ML-r²SCAN+U gives SrBeZnF6 (strontium beryllium zinc fluoride) (P-31c, no. 163) a C13 of 56 GPa.

ML-r²SCAN gives CsRb3Na2P2 (cesium rubidium sodium phosphide) (P21/c, no. 14) a r2SCAN band gap without spin-orbit coupling of 0.8 eV.

ML-r²SCAN + spin-orbit coupling gives LiTlCdS3 (lithium thallium cadmium sulfide) (P21/m, no. 11) a r2SCAN gap with SOC of 1.2 eV.

ML-r²SCAN gives intermetallic BaCa6Mg6 (Immm, no. 71) an imaginary part of the dielectric function at 633 nm of 5.

ML-r²SCAN+U and HSE06 gives Na3CrO4 (Fmm2) a maximum thickness-shear electromechanical coupling coefficient k² of 7 %.

ML-r²SCAN+U shifted to the HSE06 gap gives Ca6Ti3Mo2WO18 (P-1, no. 2) a real part of the refractive index for E ∥ c at 589 nm of 2.7.

ML-r²SCAN+rVV10 gives RbNpScI5Cl6 (P-1, no. 2) an average volume per atom of 36 A^3/atom.

ML-r²SCAN gives IrPTe (P21/c, no. 14) a ΔHf (incl. SOC) of -0.5 eV atom⁻¹.

ML-HSE predicts that HgCo2(PO4)2 (R-3, no. 148) has a predicted lowest direct bandgap of 3.3 eV.

ML-r²SCAN gives intermetallic Ir2WAl (Fm-3m, no. 225) an E_coh per atom of 6.8 eV atom⁻¹.

ML-r²SCAN predicts that SrNb6Sn6 (P6/mmm) has a R at λ = 450 nm of 45 %.

ML-HSE predicts that tungsten substituting for tantalum (W_Ta) in BiTaO4 (bismuth tantalum oxide) (Pnna, no. 52) (remark: further charges may be stable) has a donor level (+/0) below Ec of 1.1 eV.

ML-r²SCAN predicts that intermetallic Hf3Ti2AgPt18 (P4/mmm, no. 123) has an elastic anisotropy index Aᵁ of 0.3.

ML-r²SCAN predicts that Y8GeV4S3 (R-3m) has an elastic anisotropy index Aᵁ of 0.6.

ML-r²SCAN predicts that Ag2AuInO4 (silver gold indium oxide) (P-3m1, no. 164) has a B/G ratio of 4.8.

ML-r²SCAN gives intermetallic Y8Al32Fe5Ni2 (Im-3m, no. 229) a C44 of 73 GPa.